Surrogate-model predictions for possibly hypothetical materials.

At the ML-r2SCAN+rVV10 level, monoclinic Ba2InGaN [P21/m] shows a formation energy of -0.63 eV/atom.
At the ML-DD-RSH-CAM level, interstitial lithium in tetragonal calcium molybdenum oxide [I41/a] (remark: further charges may be stable) shows a transition level ε(+/0) measured from the VBM of 5.02 eV.
According to ML-r2SCAN+rVV10 with HSE06 band edges, MnS(100) [Fm-3m] deposited on HfO2(110) [Fm-3m], lattice match 2 has a barrier height for holes going from MnS to HfO2 of 2.50 eV.
According to ML-HSE06 hybrid DFT, monoclinic MoSi2O7 [P21] has an estimated bandgap energy of 4.16 eV.
According to ML-r2SCAN meta-GGA, the amorphous HfSiO4–Cu3Co interface (remark: a learned potential made the glass) has a rigid work of separation of 0.77 J m-2.
At the ML-r2SCAN with HSE06's shift level, a-Sn0.83Si0.17O2 (remark: a learned potential made the glass; this method failed a lab check) shows an estimated Tauc bandgap E_g of 2.54 eV.
According to ML-r2SCAN meta-GGA, orthorhombic NaLaTa2O7 [Cmc21] has an electron effective mass of 0.81 m₀.
At the ML model of a dielectric-dependent hybrid+SOC level, β-Al0.75Ga1.25O3/β-Al1.25In0.5Ga0.25O3 on β-Al0.5Ga1.5O3(−201) (remark: this method failed a lab check) shows a barrier height for holes going from β-Al0.75Ga1.25O3 to β-Al1.25In0.5Ga0.25O3 of -0.28 eV.
According to ML-r2SCAN meta-GGA, Sc2AlC [P63/mmc] has a bare plasma frequency ω_pl of 3.64 eV.
According to ML-r2SCAN+rVV10 with HSE06 band edges, the monolayer BiOBr/1T-TaSe2 interface (remark: this method failed a lab check) has an n-type Schottky barrier of 0.17 eV.
According to ML-r2SCAN+U, orthorhombic BaCo(CO3)2 [Ama2] has an electron effective mass of 17.5 m₀.
At the ML-r2SCAN+rVV10 level, a-Ge0.38Sb0.13Te0.49 (remark: a learned potential made the glass) shows a modulus of elasticity of 27.7 GPa.